Surrogate-model predictions

Within surrogate HSE06, the Hf_Y-La_Y pair in bixbyite Y2O3 (remark: shallow levels aren't counted) is found to have a 0/-1 level, VBM-referenced of 5.42 eV.
Zr_C with a neighbouring V_C carrying total charge -1 in 4H-SiC was studied in estimated HSE06, where its migration barrier equals 4.24 eV.
Within ML-estimated r2SCAN, Ti(i) in the 0 charge state in germanium is found to have a hopping barrier for long-range diffusion of 1.2 eV.
Within ML-estimated r2SCAN, O_i^+2 in AlN (space group P63mc) (wurtzite) is found to have a diffusion barrier of 2.33 eV.
Within estimated HSE06, La on the Hf sublattice directly beside the In-on-Hf substitution in monoclinic HfO2 (remark: shallow levels aren't counted) is found to have a ε(0/-2) above the valence band maximum of 1.31 eV.
Cr in interstitial configuration in the +3 charge state in Y3Al5O12 (garnet) was studied in ML-predicted r2SCAN, where its long-range migration barrier equals 1.21 eV.
Within ML-predicted HSE06, a complex of bromine substituting for oxygen and sulfur substituting for oxygen in alpha-quartz SiO2 (space group P3221) (remark: shallow levels aren't counted) is found to have a transition level below conduction band (+2/+1) of 6.91 eV.
Interstitial C as a nearest neighbour of the N_i defect in cubic diamond (C) was studied in ML-estimated HSE06, where its binding energy (positive if they attract) (between neutral defects) equals 4.86 eV.
The Na_In-V_O pair in bixbyite In2O3 was studied in ML-predicted HSE06 (remark: shallow levels aren't counted), where its ε(+1/0) above the valence band maximum equals 0.46 eV.
Within surrogate HSE06, a nearest-neighbor pair of a hydrogen atom at an interstitial site and a hydrogen interstitial in rutile GeO2 (remark: shallow levels aren't counted) is found to have a charge transition level (+2/0) below the conduction band minimum of 0.22 eV.
Cd on In's site next to Sc on In's site in crystalline InGaZnO4, with Ga and Zn ordered in rows was studied in ML-estimated HSE06 (remark: shallow levels aren't counted), where its location of ε(0/-1) above the valence band edge equals 0.64 eV.
Carbon at a phosphorus site next to germanium in place of one gallium atom in zinc-blende GaP was studied in ML-predicted HSE06, where its binding energy for all-neutral constituents equals 2.8 eV.
The P_Ga-Fe_i complex in β-Ga2O3 was studied in surrogate HSE06, where its binding energy for P_Ga(+2) + Fe_i(0) → P_Ga–Fe_i(+2) equals 0.2 eV.
A complex of La at a site normally held by Zr and the Zr vacancy at nearest-neighbour separation in HfZrO4 (space group Pc) (an ordered alloy) was studied in surrogate HSE06 (remark: shallow levels aren't counted), where its transition level above valence band (-2/-3) equals 1.88 eV.
The Ga_Ti-N_i complex in anatase (TiO2) was studied in ML-HSE06 (remark: shallow levels aren't counted), where its position of the -1/-2 level above the VBM equals 2.73 eV.
A complex of a boron substitutional on magnesium and a vanadium interstitial in rock salt magnesium oxide was studied in ML-DFT-HSE06 (remark: shallow levels aren't counted), where its acceptor ionization energy (0/-) equals 5.7 eV.
Hf atom at an interstitial site in charge state +1 in zinc-blende InP was studied in ML-estimated r2SCAN, where its rate-limiting migration barrier equals 1.48 eV.
The Ta_Ca-V_F pair in fluorite CaF2 was studied in ML-predicted HSE06, where its charge-conserving binding energy for Ta_Ca(-2) + v_F(-1) → Ta_Ca–v_F(-3) equals 0.79 eV.
Within ML-predicted HSE06, C on Al's site next to W on Al's site in alpha-Al2O3 (space group R-3c) is found to have an energy lowering upon pairing, C_Al(-2) + W_Al(0) → C_Al–W_Al(-2) of 2.9 eV.
Within estimated r2SCAN, Y migration by the vacancy mechanism in GaSb (space group F-43m) (zinc-blende, on Ga's site, paired with a vacancy of Ga, charge -3) is found to have a migration energy of 2.04 eV.
Within surrogate HSE06, Li at a site normally held by Zn and one S atom in place of a host Se atom side by side in zinc-blende ZnSe is found to have a stabilization energy of the pair in Li_Zn(-1) + S_Se(0) → Li_Zn–S_Se(-1) of 0.18 eV.
N substituting for O next to N in place of one O atom in tetragonal SrTiO3 was studied in estimated HSE06 (remark: shallow levels aren't counted), where its transition level below conduction band (+6/+4) equals 2.17 eV.
Interstitial C beside a Nb atom occupying a Sn site in rutile SnO2 was studied in surrogate HSE06, where its fixed-charge binding energy for Nb_Sn(+1) + C_i(+4) → Nb_Sn–C_i(+5) equals -0.98 eV.
Within ML-estimated HSE06, C on O's site next to Fe on La's site in hexagonal La2O3 is found to have a binding energy of the +3 complex of 2.68 eV.
The +1 state of diffusing Fe interstitials in orthorhombic Si2N2O was studied in ML-estimated r2SCAN, where its migration barrier equals 0.46 eV.
Within ML-HSE06, the Nb_Zn-Si_Zn complex in wurtzite ZnO (remark: shallow levels aren't counted) is found to have a E(+5/+4) − E_VBM of 0.95 eV.
Ag on Si's site next to Bi on Ge's site in zinc-blende SiGe (an ordered alloy) was studied in ML-estimated HSE06 (remark: shallow levels aren't counted), where its ε(0/-1) above the valence band maximum equals 0.52 eV.
Fe on Si's site next to interstitial Na in β-Si3N4 was studied in estimated HSE06 (remark: shallow levels aren't counted), where its ε(0/-1) referenced to the valence band edge equals 3.01 eV.
Within ML-estimated HSE06, C substituting for O with the Mg-on-Al substitution as its nearest neighbour in rhombohedral LaAlO3 is found to have a binding energy when E_F lies at the conduction band's bottom of -0.62 eV.
Within ML-predicted r2SCAN, diffusing Al interstitials carrying total charge 0 in silicon is found to have an energy barrier for diffusion (excluding formation) of 1.37 eV.
Within surrogate HSE06, As interstitial in charge state +1 in ZrO2 (monoclinic) is found to have a rate-limiting migration barrier of 2.52 eV.
Selenium at a sulfur site paired with silicon at a sulfur site in zinc-blende ZnS was studied in estimated HSE06 (remark: shallow levels aren't counted), where its -1/-2 level relative to the VBM equals 2.08 eV.